| formula | space group | theory | linear absorption coefficient (direct transitions, 589 nm) [per μm] |
|---|---|---|---|
| CdSn3(AsO4)4 | Pm | ML-r²SCAN+U shifted to the HSE06 gap | 0.0 |
| Al₂MgSiO₆ | No. 146 | ML-r²SCAN shifted to the HSE06 gap | 0.0 |
| BaMo₂Hg₄O₁₄ | No. 118 | ML-r²SCAN+U shifted to the HSE06 gap | 0.0 |
| Mg2BrF3 | R-3m | ML-r²SCAN+rVV10 shifted to the HSE06 gap | 0.0 |
| Ba₅SrTe₆ | No. 12 | ML-r²SCAN+rVV10 shifted to the HSE06 gap | 0.0 |
| NaSr2CuAs4S10 | Pmna | ML-r²SCAN shifted to the HSE06 gap | 0.1 |
| Ca₄Te₃Se | No. 13 | ML-r²SCAN+rVV10 shifted to the HSE06 gap | 0.0 |
| BiYLi₂Te | No. 164 | ML-r²SCAN shifted to the HSE06 gap | 18.7 |
| TlVSiO7 | C2/c | ML-r²SCAN shifted to the HSE06 gap | 0.0 |
| BaGd3Ta4SbO18 | P-1 | ML-r²SCAN shifted to the HSE06 gap | 0.0 |
| TcCl₂Br₂ | No. 71 | ML-r²SCAN+rVV10 shifted to the HSE06 gap | 0.1 |
| MoNiN₂ | No. 194 | ML-r²SCAN shifted to the HSE06 gap | 3.7 |
| Sr4SbNbO8 | Cmmm | ML-r²SCAN shifted to the HSE06 gap | 0.0 |
| PbN₂H₆Cl₂ | No. 2 | ML-r²SCAN+rVV10 shifted to the HSE06 gap | 0.0 |
| ZnZrO₄ | No. 13 | ML-r²SCAN+U shifted to the HSE06 gap | 0.0 |
| AgCu₆PMo₅O₂₄ | No. 1 | ML-r²SCAN shifted to the HSE06 gap | 0.0 |